# Values estimated by a neural network (not first-principles results)

ML-HSE06 hybrid DFT run on SrBaSi(101) surface (space group No. 62), from the bulk band edges finished: ionization potential (IP) = 2.5 eV